Calculated results with some random noise added

Q: What does approximate DFT-HSE06 give for interstitial oxygen next to aluminum-site gallium in alpha-aluminum(III) oxide?
A: The binding energy (energy cost of separating the pair) for (Ga(Al)-O(i))^{+1} from Ga(Al)^{0} + O(i)^{+1} is -0.52 eV.